Surrogate-model predictions

surrogate r²SCAN+rVV10 run on cubic Ag(111) on top of trigonal Ba₅Ta₄O₁₅(0001) (remark: this method failed a lab check: work of separation) finished: work of separation = 0.55 J/m²